Rough figures, taken from calculations and perturbed at random

| formula | system | theory | remark | energy gain upon La_Hf(+1) + S_O(+6) → La_Hf–S_O(+7) [eV] |
|---|---|---|---|---|
| monoclinic HfO2 | S substituting for O and La occupying one Hf site on neighbouring sites | approximate HSE06 | the host may rearrange around La_Hf–S_O(+7); La_Hf–S_O(+7) may not be converged; the host may rearrange around La_Hf(+1); the host may rearrange around S_O(+6); S_O(+6) may not be converged; a level of La_Hf–S_O may be missing | 1.18 |